| formula | method | remark | result |
|---|---|---|---|
| 4H-SiC–a-B0.8Si0.2O1.6 interface | ML-r²SCAN with hybrid band edges | a learned potential made the glass; this method failed a lab check | conduction-band offset ΔEc (B0.8Si0.2O1.6 relative to 4H-SiC) 3.7 eV |
| amorphous Al0.6Zr0.4O1.7 on monolayer WS2 | ML-r²SCAN with hybrid band edges | a learned potential made the glass; this method failed a lab check | conduction-band offset ΔEc (Al0.6Zr0.4O1.7 relative to WS2) 1.7 eV |
| monolayer MoS2–a-Sc0.9Mg0.1O1.45 interface | ML-r²SCAN with hybrid band edges | a learned potential made the glass; this method failed a lab check | conduction-band offset ΔEc (Sc0.9Mg0.1O1.45 relative to MoS2) 2.9 eV |
| GaN–a-Tb0.5Tm0.5O0.91N0.39 interface | ML-r²SCAN with hybrid band edges | a learned potential made the glass; this method failed a lab check; 4f levels left out | conduction-band offset ΔEc (Tb0.5Tm0.5O0.91N0.39 relative to GaN) 0.9 eV |
| SiGe–a-Ga0.9Ta0.1O1.6 interface | ML-r²SCAN with hybrid band edges | a learned potential made the glass; this method failed a lab check | conduction-band offset ΔEc (Ga0.9Ta0.1O1.6 relative to SiGe) 0.0 eV |
| GaN–a-Nd0.7P0.3O0.98Sc0.25 interface | ML-r²SCAN with hybrid band edges | a learned potential made the glass; this method failed a lab check; 4f levels left out | conduction-band offset ΔEc (Nd0.7P0.3O0.98Sc0.25 relative to GaN) 1.1 eV |
| amorphous Sc0.8Hf0.2O0.97N0.42 on 4H-SiC | ML-r²SCAN with hybrid band edges | a learned potential made the glass; this method failed a lab check | conduction-band offset ΔEc (Sc0.8Hf0.2O0.97N0.42 relative to 4H-SiC) 0.1 eV |
| GaN–a-Ta0.8P0.2O1.7 interface | ML-r²SCAN with hybrid band edges | a learned potential made the glass; this method failed a lab check | conduction-band offset ΔEc (Ta0.8P0.2O1.7 relative to GaN) 1.4 eV |